Machine-learning estimates, not calculations

* P4/nmm TaMoN(001)/P4/mmm Ba2Nb5O9(001) interface: surrogate r2SCAN+rVV10 ideal work of separation (W_sep) 2.1 J/m2